# Properties predicted by machine learning

With ML-DFT-HSE06, we obtain for O_Sb in Y3Au3Sb4 in I-43d, no. 220 (remark: further charges may be stable) an acceptor ionization energy (0/−1) of 0.60 eV.
With ML-r2SCAN+rVV10 with HSE06 band edges, we obtain for Se on Te's site in BaTe2 in I4/mcm (remark: further charges may be stable) an acceptor ionization energy (0/−1) of 1.05 eV.
Calculations on O_i in C22H30N2O12 in P-1, no. 2 with ML-r2SCAN+rVV10 with HSE06 band edges (remark: further charges may be stable) yield an acceptor ionization energy (0/−1) of 2.59 eV.
Calculations on Te_N in Sr3BN3 in Cmcm, no. 63 with ML-r2SCAN with HSE06 band edges (remark: further charges may be stable) yield an acceptor ionization energy (0/−1) of 1.69 eV.